Surrogate-model predictions

Task: estimate the ML-hybrid DFT (HSE06) result for oxygen at a substitutional site neighboring an iron interstitial in diamond cubic Si.
Answer: binding energy (positive if they attract) (Fermi level at the valence band's top) 0.44 eV

Task: estimate the surrogate hybrid DFT (HSE06) result for gallium-site titanium neighboring a manganese interstitial in alpha-GaN.
Answer: binding energy (positive if they attract) (Ti_Ga(+1) + Mn_i(+1) → Ti_Ga–Mn_i(+2)) -0.1 eV

Q: What does estimated hybrid DFT (HSE06) give for hafnium-site carbon neighboring hafnium-site titanium in ordered Hf0.5Zr0.5O2 in Pc (an ordered alloy)?
A: The binding energy (positive if they attract) (Fermi level at the host's own trapped hole's level) is 0.34 eV.

Q: What does ML-hybrid DFT (HSE06) give for boron-site copper neighboring a fluorine interstitial in cubic BAs?
A: The binding energy (positive if they attract) (between neutral defects) is 1.43 eV.

Task: estimate the surrogate hybrid DFT (HSE06) result for silicon-site phosphorus neighboring silicon-site zirconium in zircon-type HfSiO4.
Answer: binding energy (positive if they attract) (P_Si(-1) + Zr_Si(0) → P_Si–Zr_Si(-1)) 0.53 eV

Task: estimate the ML-hybrid DFT (HSE06) result for arsenic-site phosphorus neighboring arsenic-site silicon in zinc-blende GaAs in F-43m.
Answer: binding energy (positive if they attract) (P_As(0) + Si_As(-1) → P_As–Si_As(-1)) 0.02 eV

Task: estimate the surrogate hybrid DFT (HSE06) result for aluminum-site indium neighboring aluminum-site manganese in 2H-AlN.
Answer: binding energy (positive if they attract) (In_Al(0) + Mn_Al(+1) → In_Al–Mn_Al(+1)) 0.07 eV

Q: What does ML-estimated hybrid DFT (HSE06) give for Mg on Si's site next to Si on C's site in 4H-SiC in P63mc?
A: The binding energy (positive if they attract) (Mg_Si(-1) + Si_C(0) → Mg_Si–Si_C(-1)) is 0.72 eV.